amorphous Si66Al31Sr3 oxynitride with 33% N
functional: ML-r²SCAN
remark: a learned potential made the glass
energy of formation: -2.29 eV per atom

a-Si23.3Y8.8Al4.4O57.8N5.7
functional: ML-r²SCAN
remark: a learned potential made the glass
energy of formation: -2.96 eV per atom

amorphous Sb42Si8Se31Te19
functional: ML-r²SCAN+D3
remark: a learned potential made the glass
energy of formation: -0.10 eV per atom

amorphous Ti52Sb27Al21 oxide
functional: ML-r²SCAN
remark: a learned potential made the glass
energy of formation: -2.64 eV per atom

a-Al30.3Si6.1Ti1.9O61.6
functional: ML-r²SCAN
remark: a learned potential made the glass
energy of formation: -3.09 eV per atom

amorphous germanium-tellurium-sulfur (29 at.% Ge, 58 at.% Te and 13 at.% S)
functional: ML-r²SCAN+D3
remark: a learned potential made the glass
energy of formation: 0.00 eV per atom

amorphous Si63Y32Ti5 oxide
functional: ML-r²SCAN
remark: a learned potential made the glass
energy of formation: -3.21 eV per atom

a-Si19.6Al12.6Ta4.8O48.5N14.5
functional: ML-r²SCAN
remark: a learned potential made the glass
energy of formation: -2.47 eV per atom